Estimates, from a fitted model

Columns: ML-estimated volume per atom [Å³ per atom]; ML-estimated melting point [K]; ML-estimated thermal conductivity [W/(m K)]; ML-estimated bulk modulus K [GPa]; ML-estimated formation enthalpy [eV/atom]
RhAgTb₂K₂F₁₆ = 15.12 771 1.19 30.5 -2.78
SmH2S2Cl = 17.98 815 1.21 38.1 -1.36
W₂NiK₂O₈ = 15.46 1420 2.02 55 -2.15